Predictions of a model fitted to DFT for known or invented materials:

Ni64Zr21Cu15 glass
functional: ML-r²SCAN
remark: a learned potential made the glass
formation energy: -0.20 eV/atom

amorphous Mg35Hf35Ta30 oxide
functional: ML-r2SCAN+rVV10
remark: a learned potential made the glass
formation energy: -3.28 eV/atom

amorphous 52.7Ta2O5-47.3GeO2 (mol%)
functional: ML-r2SCAN+rVV10
remark: a learned potential made the glass
formation energy: -2.66 eV/atom

amorphous 59.5ZnO-19In2O3-21.4SnO2 (mol%)
functional: ML-r2SCAN+rVV10
remark: a learned potential made the glass
formation energy: -1.68 eV/atom

amorphous 84.8HfO2-8.7La2O3-6.5BaO (mol%)
functional: ML-r2SCAN+rVV10
remark: a learned potential made the glass
formation energy: -3.74 eV/atom

Hf95C5 glass (2.230 g/cm3)
functional: ML-r2SCAN+rVV10
remark: a learned potential made the glass
formation energy: 0.17 eV/atom

amorphous AlO1.225N0.183
functional: ML-r2SCAN+rVV10
remark: a learned potential made the glass
formation energy: -2.95 eV/atom

amorphous 68ZrO2-32MgO (mol%)
functional: ML-r2SCAN+rVV10
remark: a learned potential made the glass
formation energy: -3.48 eV/atom

amorphous 52.7B2O3-27.5SiO2-19.8ZrO2 (mol%)
functional: ML-r2SCAN+rVV10
remark: a learned potential made the glass
formation energy: -2.76 eV/atom

amorphous 66WO3-34TeO2 (mol%)
functional: ML-r2SCAN+rVV10
remark: a learned potential made the glass
formation energy: -1.91 eV/atom

amorphous Ta33Al30Ba19Y18 oxide
functional: ML-r2SCAN+rVV10
remark: a learned potential made the glass
formation energy: -3.32 eV/atom

Si7Bi93 glass
functional: ML-r2SCAN+rVV10
remark: a learned potential made the glass
formation energy: 0.05 eV/atom